# Neural-network predictions for possibly hypothetical materials (not calculations)

With ML-HSE06, we obtain for N on O's site in Mg5(BO3)3F (Pnma) (remark: further charges may be stable) a (0/+1) level relative to the valence band maximum of 0.03 eV.